Within ML-r2SCAN with HSE06 band edges, Zn on Ac's site in Cs3YAc2O6 [C2/m] (in the growth that favours it most) (remark: further charges may be stable) is found to have a formation energy with Fermi level in mid gap of 1.27 eV. Within an ML model of the study of a defect (r2SCAN, against HSE06's band edges), the hydrogen interstitial in Be2SiCN4 [Pc] (remark: further charges may be stable) is found to have a defect's formation energy in mid-gap, under the growth that favours it of 2.76 eV. Within ML-r2SCAN with HSE06 band edges, oxygen at the nitrogen position in MgGa2GeN4 [I-42m] (growth conditions giving the lowest defect formation energy) (remark: further charges may be stable) is found to have a formation energy with Fermi level in mid gap of 0.88 eV. Gallium at the calcium position in Sr2CaO3 [P-3m1] (growth conditions giving the lowest defect formation energy) was studied in ML-r2SCAN with HSE06 band edges (remark: further charges may be stable), where its formation energy with Fermi level in mid gap equals 0.98 eV. Within an ML model of the study of a defect (r2SCAN+rVV10, against HSE06's band edges, with one trapped carrier's self-interaction removed), holmium at the scandium position in Ba3ScBi3 [Cmce] (remark: further charges may be stable) is found to have a defect's formation energy in mid-gap, under the growth that favours it of 0.29 eV. Te vacancy in Mg2ZnTe3 [Cc] (in the growth that favours it most) was studied in ML-r2SCAN+rVV10 with HSE06 band edges (remark: further charges may be stable), where its formation energy with Fermi level in mid gap equals 2.62 eV. N on O's site in Mg2W3O8 [P63mc] (in the growth that favours it most) was studied in ML-r2SCAN with HSE06 band edges (remark: further charges may be stable), where its formation energy with Fermi level in mid gap equals 1.00 eV. Within ML-r2SCAN+rVV10 with HSE06 band edges, antimony at the tin position in tin(IV) selenide [P-3m1] (growth conditions giving the lowest defect formation energy) (remark: further charges may be stable) is found to have a formation energy with Fermi level in mid gap of 0.14 eV. Interstitial S in AgCuCdSnS4 [I-4] (in the growth that favours it most) was studied in ML-r2SCAN with HSE06 band edges (remark: further charges may be stable), where its formation energy with Fermi level in mid gap equals 1.69 eV. The iodine interstitial in Cd4Te2SeS [I-42m] was studied in an ML model of the study of a defect (r2SCAN+rVV10, against HSE06's band edges) (remark: further charges may be stable), where its defect's formation energy in mid-gap, under the growth that favours it equals 2.30 eV. Within ML-r2SCAN+rVV10 with HSE06 band edges, a nickel antisite on the vanadium site in KNiVS4 [P42/mnm] (growth conditions giving the lowest defect formation energy) (remark: further charges may be stable) is found to have a formation energy with Fermi level in mid gap of 1.82 eV. Within ML-r2SCAN+rVV10 with HSE06 band edges, As on Te's site in RaSr5Te6 [C2/m] (in the growth that favours it most) (remark: further charges may be stable) is found to have a formation energy with Fermi level in mid gap of 0.65 eV. The hydrogen interstitial in zinc orthotitanate [Imma] was studied in an ML model of the study of a defect (r2SCAN, against HSE06's band edges, with one trapped carrier's self-interaction removed) (remark: further charges may be stable), where its defect's formation energy in mid-gap, under the growth that favours it equals 0.18 eV. Carbon at the oxygen position in AgRhO2 [R-3m] (growth conditions giving the lowest defect formation energy) was studied in ML-r2SCAN with HSE06 band edges (remark: further charges may be stable), where its formation energy with Fermi level in mid gap equals 4.06 eV. Within ML-r2SCAN with HSE06 band edges, the tellurium self-interstitial in K4HfTe4 [Cc] (growth conditions giving the lowest defect formation energy) (remark: further charges may be stable) is found to have a formation energy with Fermi level in mid gap of 0.71 eV. Within ML-r2SCAN with HSE06 band edges, magnesium at the scandium position in GaScO3 [R32] (growth conditions giving the lowest defect formation energy) (remark: further charges may be stable) is found to have a formation energy with Fermi level in mid gap of -0.15 eV. Within ML-r2SCAN with HSE06 band edges, neodymium at the manganese position in manganese(II) sulfide [P1] (growth conditions giving the lowest defect formation energy) (remark: further charges may be stable) is found to have a formation energy with Fermi level in mid gap of 1.40 eV. Gallium at the indium position in K2TlIn3O6 [C2/m] was studied in an ML model of the study of a defect (r2SCAN, against HSE06's band edges) (remark: further charges may be stable), where its defect's formation energy in mid-gap, under the growth that favours it equals 0.56 eV. Within ML-r2SCAN with HSE06 band edges, an oxygen vacancy in barium borate [I422] (growth conditions giving the lowest defect formation energy) (remark: further charges may be stable) is found to have a formation energy with Fermi level in mid gap of 1.63 eV. Nitrogen at the phosphorus position in MgP2 [Pna21] was studied in an ML model of the study of a defect (r2SCAN, against HSE06's band edges) (remark: further charges may be stable), where its defect's formation energy in mid-gap, under the growth that favours it equals 1.62 eV. Within ML-r2SCAN with HSE06 band edges, a rhenium vacancy in Zn5Re2N8 [P-4] (growth conditions giving the lowest defect formation energy) (remark: further charges may be stable) is found to have a formation energy with Fermi level in mid gap of 4.19 eV. Within ML-r2SCAN with HSE06 band edges, phosphorus at the tellurium position in lanthanum oxytelluride [I4/mmm] (growth conditions giving the lowest defect formation energy) (remark: further charges may be stable) is found to have a formation energy with Fermi level in mid gap of 0.26 eV. Sulfur at the phosphorus position in beryllium diphosphide [P21/c] (growth conditions giving the lowest defect formation energy) was studied in ML-r2SCAN with HSE06 band edges (remark: further charges may be stable), where its formation energy with Fermi level in mid gap equals 1.91 eV. A strontium vacancy in Ra6SrZr(BO3)6 [R-3] (growth conditions giving the lowest defect formation energy) was studied in ML-r2SCAN with HSE06 band edges (remark: further charges may be stable), where its formation energy with Fermi level in mid gap equals 0.49 eV. Nitrogen at the tellurium position in CdZn3Te4 [P-43m] (growth conditions giving the lowest defect formation energy) was studied in ML-r2SCAN+rVV10 with HSE06 band edges (remark: further charges may be stable), where its formation energy with Fermi level in mid gap equals 1.88 eV. Within ML-r2SCAN with HSE06 band edges, a zinc antisite on the tin site in zinc metastannate [R-3] (growth conditions giving the lowest defect formation energy) (remark: further charges may be stable) is found to have a formation energy with Fermi level in mid gap of 2.89 eV. Within ML-r2SCAN with HSE06 band edges, an oxygen vacancy in NiPbO3 [R-3] (growth conditions giving the lowest defect formation energy) (remark: further charges may be stable) is found to have a formation energy with Fermi level in mid gap of 0.30 eV. Within ML-r2SCAN+rVV10 with HSE06 band edges, the hydrogen interstitial in TiSnO3 [P21/m] (growth conditions giving the lowest defect formation energy) (remark: further charges may be stable) is found to have a formation energy with Fermi level in mid gap of 1.09 eV. Within ML-r2SCAN with HSE06 band edges, Li on Hg's site in HgZnS2 [P-4m2] (in the growth that favours it most) (remark: further charges may be stable) is found to have a formation energy with Fermi level in mid gap of 0.10 eV. Cr on Hf's site in CeHf3O8 [P1] (in the growth that favours it most) was studied in ML-r2SCAN with HSE06 band edges (remark: further charges may be stable), where its formation energy with Fermi level in mid gap equals 1.63 eV. Within ML-r2SCAN with HSE06 band edges, the gallium self-interstitial in KZnGa3P4 [R3m] (growth conditions giving the lowest defect formation energy) (remark: further charges may be stable) is found to have a formation energy with Fermi level in mid gap of 2.80 eV. Within an ML model of the study of a defect (r2SCAN, against HSE06's band edges), the selenium interstitial in CdPdAs4O12 [I4/m] (remark: further charges may be stable) is found to have a defect's formation energy in mid-gap, under the growth that favours it of 3.91 eV.